Properties predicted by machine learning for real and hypothetical materials (not first-principles results):

At the ML-hybrid DFT (HSE06) level, amorphous Si78Ti11Mg11 oxide (remark: a learned potential made the glass) shows an estimated gap with tail states of 4.55 eV.
At the ML model of a learned potential level, amorphous As52Mg40Ti8 oxide shows a density of 3.58 g/cm³.
At the ML-DFT (r2SCAN) level, the V–Mg antisite pair in V8Mg4Se3O21 [C2/m, no. 12] (charge: 0) shows an energy to exchange two nearby atoms of 1.42 eV.
According to ML-DFT (r2SCAN), melt-quenched amorphous 32.6P2O5-45SiO2-22.5In2O3 (mol%) (remark: a learned potential made the glass) has a static dielectric constant of 6.62.
According to ML-DFT (r2SCAN), Ir3Ga on a SiO2 substrate (remark: a learned potential made the glass) has a unrelaxed work of separation of 0.43 J/m².
According to ML-HSE06 on a learned potential's paths, V_Cu migration in Au2Cu2SeS [P21, no. 4] (ion charge: 2, path: the easiest) has a migration barrier of 0.56 eV.
At the ML-hybrid DFT (HSE06) level, V24Al7SbO72 [P-1, no. 2] shows an estimated band gap of 2.38 eV.
At the ML-DFT (r2SCAN) level, a TiLu4Gd2Ge2O15(011) slab [Pnma, no. 62] shows an ionization potential of 6.10 eV.
At the ML-DFT (r2SCAN) level, an Ag2CsH2(001) slab [I4/mmm, no. 139] shows an adsorption energy of CO by r2SCAN of -0.42 eV.
According to ML-r²SCAN+rVV10 with HSE06 band edges, Fdd2 Y3Ge5(001) on C2/c ZnSiO3(100) (remark: this method failed a lab check) has an electron barrier of 1.55 eV.
According to ML-DFT (r2SCAN), the neutral point defect V_Mn in Zn2CoMn [P4/mmm, no. 123] (Mn-rich chemical potentials) has a defect formation energy of 1.24 eV.
According to ML-r²SCAN on a learned potential's paths, Se migration by the vacancy mechanism in NiAl8Se8 [Pnma] (path: the easiest) has a migration barrier of 1.53 eV.
At the ML model of a dielectric-dependent hybrid with spin–orbit coupling level, the interface of SrHfO3 with Ba0.5Ca0.5TiO3, pseudomorphic on LaScO3(001) (remark: this method failed a lab check) shows an electron barrier from the first layer into the second of -2.34 eV.
According to ML-r²SCAN+U, FeAl2VO6 [R3] has a bulk modulus of 231 GPa.
According to ML-hybrid DFT (HSE06), Mo2Ga2AmEu4As3O14 [Cm, no. 8] has an estimated band gap of 0.72 eV.
At the ML-hybrid DFT (HSE06) level, CrKGeSe3 [P21/m, no. 11] shows an electronic permittivity of 7.90.
At the ML-DFT (r2SCAN) level, AlHf3LiC4 [R3m, no. 160] shows a plasma energy in r2SCAN of 2.19 eV.
According to ML-r²SCAN+rVV10, La2PuCuBi2Sb2O10 [I41/a] has a hole mass of 8.7 m_e.
At the ML-HSE06 with spin–orbit coupling level, the interface of GaAs0.5Sb0.5 with GaSb, pseudomorphic on GaAs(001) (remark: this method failed a lab check) shows an electron barrier from the first layer into the second of 0.01 eV.
At the ML-DFT (r2SCAN) level, RhNi3Sc4 [P4/mmm, no. 123] shows a plasma frequency of 5.51 eV.
At the ML-DFT (r2SCAN) level, Sb3Tl on an Al2O3 substrate (remark: a learned potential made the glass; this method failed a lab check) shows an effective work function of 4.21 eV.
At the ML-r²SCAN+rVV10 with HSE06 band edges level, the point defect Hf_Cu in copper(I) dicyanamide [Cmcm, no. 63] (remark: further charges may be stable) shows a transition level above valence band (0/-1) of 2.94 eV.
According to ML-DFT (r2SCAN), Zn3Y4Li [I4/mmm, no. 139] has a shear modulus of 34.1 GPa.
According to ML-DFT (r2SCAN), Mo2N on top of GaN(0001) has an interface energy of 1.32 J/m².
At the ML-hybrid DFT (HSE06) level, Al5In3S12 [Ia-3d, no. 230] shows an estimated band gap of 2.53 eV.
According to ML-r²SCAN0, NiInAlS2O2 [P4/mmm, no. 123] (remark: without LO-TO splitting) has a top optical phonon of 753 cm⁻¹.
According to ML-HSE06 on a learned potential's paths, V_Se migration in Zn8TeSe4S3 [P3m1, no. 156] (ion charge: 2, path: the easiest) has a migration barrier of 1.59 eV.
According to ML-hybrid DFT (HSE06), Ag2CO3 [Cmcm] has a static permittivity of 8.8.
At the ML-DFT (r2SCAN) level, Cu2InLiFr3F12 [P21/c, no. 14] shows a bulk modulus of 38.0 GPa.
According to ML-r²SCAN+rVV10, the KTaO3(110)/NiAl(110) interface (remark: this method failed a lab check) has a work of separation of 0.95 J/m².
According to ML-r²SCAN+rVV10, a potassium octahydrotriborate(310) slab [Pmn21, no. 31] has a surface energy of 0.18 J/m².
According to ML-DFT (r2SCAN), the Li–Rh antisite pair in RhLiO2 [R-3m, no. 166] (charge: 0) has an energy to exchange two nearby atoms of 1.88 eV.